crystal  method  remark  n-type SBH [eV]
1L-PdS2 contacted by NiSi2(110)  ML-r2SCAN+rVV10 with HSE06 band edges  this method failed a lab check  0.7
monolayer PbI2 on Ti(0001)  ML-r2SCAN+rVV10 with HSE06 band edges  this method failed a lab check  1.2
monolayer MoS2 on Re(10-10)  ML-r2SCAN+rVV10 with HSE06 band edges  this method failed a lab check  0.7
1L-PtTe2 contacted by Mo(110)  ML-r2SCAN+rVV10 with HSE06 band edges  this method failed a lab check  1.0